Surrogate-model predictions

Compound; Space group; System; Method; Remark; Result
β-Si3N4; -; B_Si substitution paired with a Be atom occupying a Si site; ML-estimated HSE06; -; fixed-charge binding energy (q = -1) 0.79 eV
zinc-blende SiC; -; Au_Si-Li_i pair; surrogate HSE06; shallow levels aren't counted; transition level above valence band (-1/-2) 2.22 eV
baddeleyite-type HfO2; -; Fe on the Hf site paired with Si on the Hf site; surrogate HSE06; -; binding energy for all-neutral constituents 0.38 eV
GeO2; P3121; B migration by the interstitial mechanism, α-quartz, charge -1; ML-r2SCAN; -; activation energy for migration 2.12 eV